Surrogate-model predictions

Ti(0001)/hexagonal ZnS(0001)A [4H polytype]; ML-estimated r2SCAN+rVV10 (remark: this method failed a lab check: work of separation); work of separation 2.53 J/m²
B13C2(01-12)/cubic ZrO2(110); ML-estimated r2SCAN+rVV10 (remark: this method failed a lab check: work of separation); work of separation 3.16 J/m²